# Learned estimates of DFT results for real and hypothetical materials (not first-principles results)

Calculations on Sc₃Ni₂Pd₃ (P6̄2m) with ML-DFT-r2SCAN yield a reflectance (550 nm) of 51.3 %.
Calculations on Sr₂LaY₅ (R3̄) with ML-DFT-r2SCAN yield a reflectance (550 nm) of 56.4 %.
With ML-DFT-r2SCAN, we obtain for Sc₂CuRh₃ (R3̄m) a reflectance (550 nm) of 62.9 %.
With ML-DFT-r2SCAN, we obtain for Pd₅In (C2/m) a reflectance (550 nm) of 62.0 %.
Calculations on Nb3Mn3N (Fd-3m) with ML-DFT-r2SCAN yield a reflectance (550 nm) of 54.5 %.
With ML-DFT-r2SCAN, we obtain for SrLa₄Mg₁₈P (P6̄m2) a reflectance (550 nm) of 67.3 %.
With ML-DFT-r2SCAN, we obtain for Ti₈Al₃Ga₂ (Cmmm) a reflectance (550 nm) of 53.8 %.
Calculations on Pd4Ag3Si (I4/mmm) with ML-DFT-r2SCAN yield a reflectance (550 nm) of 57.2 %.